Machine-learning estimates, not calculations

Within estimated r2SCAN+rVV10, P6422 TaSi2(10-11) on P63/mmc Co(10-10) is found to have a work of separation of 4.37 J/m^2.